These notes report only estimates from a machine-learned model of what the named methods would give, not calculations or measurements. Some random noise has been added.

Our estimated r²SCAN+rVV10 estimate of the impurity-modified work of separation for palladium (111) on hafnium oxide (111) (baddeleyite structure) with 10.3 N atoms per square nanometre between them (remark: this method failed a lab check: a work of adhesion's change between two substrates) is 0.36 J m⁻².
For Na_Si-Zr_Si in zinc-blende Si0.5Ge0.5 (an ordered alloy), we find the estimated HSE06 binding energy of the complex (neutral defects, positive means attraction) to be about 2.0 eV.
For one H atom in an interstitial position at the interface of palladium monogermanide on silicon (111) (remark: an idealized interface), estimated r²SCAN gives the segregation energy (minimum dopant energy over interface sites minus its energy within the semiconductor) as -0.85 eV.
The pairing energy for neutral defects (positive means attraction) that estimated HSE06 assigns to Ba on Si's site next to Hf on Ge's site in zinc-blende SiGe (F-43m, an ordered alloy) is 2.4 eV.
Note on the bismuth-silicon pair (Bi_Zn–Si_Zn) in wurtzite ZnO: binding energy Eb for neutral defects (energy released on pairing) with estimated HSE06 is 0.8 eV.
Estimated HSE06 E_bind for neutral pair from neutral constituents (energy released on pairing) for a defect pair of Ni at an interstitial site and a Si dopant on a Ce site in ceria (CeO2) (Fm-3m): about 2.6 eV.
Going by estimated r²SCAN+rVV10, the film-substrate work of separation (including relaxation, with the impurity remaining on the surface where it is more stable) for the tin (100)-on-ceria (111) (fluorite type) interface carrying F at 0.50 monolayer coverage (remark: this method failed a lab check: a work of adhesion's change between two substrates) should be 1.29 J m⁻².
The entry for C at a substitutional site next to B at a substitutional site in diamond-cubic Ge (Fd3̄m, #227) records the estimated HSE06 pair binding energy (neutral defects, > 0 is attractive) as -0.6 eV.
Estimated interface segregation energy for the Co interstitial at the buried interface of Hf0.7Al0.3O1.59N0.18-covered SiGe (001) (remark: an idealized interface; a learned potential made the glass) (estimated r²SCAN): about -0.38 eV.
Question: For an interstitial vanadium atom placed at the CaGe (CrB type)-on-germanium (110) interface (remark: an idealized interface), what is the segregation energy (energy change on moving the dopant from inside the semiconductor to its most stable interface site) in estimated r²SCAN? Answer: -1.1 eV.
Turning to the interface between rhenium (0001) and vanadium monoboride (111) (CrB type) containing 1.0e15 atoms/cm² of F (remark: this method has passed no lab check, and failed one on pairs that react), the estimated r²SCAN+rVV10 work of separation after relaxation amounts to 1.1 J m⁻².
